Estimated by a model fitted to DFT

formula	method	remark	result
body-centered cubic Li (110) on orthorhombic RbO (001)	ML-estimated r2SCAN+rVV10	this method failed a lab check: work of separation	ideal work of separation (W_sep) 0.15 J m⁻²
P-421c Pd4S(110) on P63/mmc V2GaC(0001)	ML-estimated r2SCAN+rVV10	-	ideal work of separation (W_sep) 4.84 J m⁻²
I41/amd WB(001) on Pnma MoGe2(001)	ML-estimated r2SCAN+rVV10	-	ideal work of separation (W_sep) 3.43 J m⁻²
tetragonal NbRu (111) on hexagonal NbB2 (10-11)	ML-estimated r2SCAN+rVV10	-	ideal work of separation (W_sep) 4.24 J m⁻²
B32 LiGa (110) on tetragonal Ti5Te4 (100)	ML-estimated r2SCAN+rVV10	-	ideal work of separation (W_sep) 0.72 J m⁻²
hexagonal Y5Ge3 (0001) on hexagonal Co (10-10)	ML-estimated r2SCAN+rVV10	-	ideal work of separation (W_sep) 2.94 J m⁻²
Cd (0001)/Ti-terminated Ti5Si3 (10−11) stack	ML-estimated r2SCAN+rVV10	this method has passed no lab check, and failed one on pairs that react	separation work 2.12 J m⁻²
cubic SiC2N4 (110) on chalcopyrite AgGaTe2 (101)	ML-estimated r2SCAN+rVV10	-	ideal work of separation (W_sep) 0.41 J m⁻²